Crystal	Method	Remark	Effective work function [eV]
HfO<sub>2</sub> with an Ir<sub>3</sub>Ti overlayer	ML-r2SCAN	a learned potential made the glass; this method failed a lab check	4.45
SiO<sub>2</sub> with a NbBe overlayer	ML-r2SCAN	a learned potential made the glass; this method failed a lab check	3.97